Approximate values from a learned model for possibly hypothetical materials (not calculations)

ML-r2SCAN+rVV10 with HSE06 band edges gives Bi(0001) bonded to BaF2(111) an n-type barrier height of 3.86 eV.

ML-hybrid DFT (HSE06) gives V2WSe6 [C2/m] a predicted band-gap energy of 0.00 eV.